Q: What does ML-r²SCAN+rVV10 give for amorphous In76P14Ni10 oxide (remark: a learned potential made the glass)?
A: The Young's modulus is 96 GPa.

Q: What does ML-r²SCAN and r²SCAN+rVV10 give for Ag2MgSnS4 (space group I-42m, #121)?
A: The static dielectric constant is 8.3.

Q: What does ML-r²SCAN give for Nb3Ir/amorphous SiO2 (remark: a learned potential made the glass)?
A: The unrelaxed work of separation is 2.04 J/m².

Q: What does ML-r²SCAN give for LaMgAu5Si2 (space group P4/mmm, #123)?
A: The estimated band gap is 0.00 eV.

Task: estimate the ML-r²SCAN result for the (0001) facet of Pd3Sn (space group P6_3/mmc, #194).
Answer: work function 4.73 eV

Task: estimate the ML-r²SCAN result for the (110) facet of MnCo3C (space group Pm-3m, #221).
Answer: work function 4.41 eV

Q: What does ML-r²SCAN give for Hf3Mg2Ti2Zn3O15 (space group Imm2, #44)?
A: The bulk modulus is 165 GPa.

Task: estimate the ML-r²SCAN result for Nb3In on 4H-SiC(000-1).
Answer: interface energy 1.21 J/m²